Estimates, from a fitted model

For each compound: ML-estimated band gap [electronvolts]; ML-estimated electronic permittivity
cubic FSnRu [F-43m] = 0.84 12
orthorhombic NiLiAsO4 [Pnma] = 4.26 3.2
triclinic LiScCl4O12 [P-1] = 6.57 2.8
BiS0.75Se0.25I = 1.42 10
Ba2Cr0.6B5.4H4O13 = 3.70 2.7
NiAl3Li3Se7 = 1.82 5.4
LaAsS4 = 2.58 5.8
Dy6PAuSe4S9 = 1.94 6.5
Cd0.92Zn0.08Te = 1.56 7.2
AgCsSe = 1.72 5.0
CoIn2Te4 = 0.88 10
HgSb2V2O11 = 2.52 4.3
Ba(ZnN)2 = 1.42 7.2
Li0.99Na0.01InTe2 = 1.83 6.3
Sn2TcCs3 = 0.65 9
SnP1.96Sb0.04Se3S3 = 1.85 7.4
Sb4H12C4Te3N8O7 = 2.89 3.8
InRbSiS4 = 3.42 4.2
RbTbTe2 = 2.24 5.9
Sn0.01Ru0.99O2 = 0.59 16
Ta6Sr3Ge4O26 = 4.25 3.9
ZnSc2S1.63Se2.37 = 1.60 6.6
Ag7As0.9P0.1S6 = 1.10 7.1
Mg0.93Zn1.8198Cu0.2022Ga0.048O3 = 3.25 3.4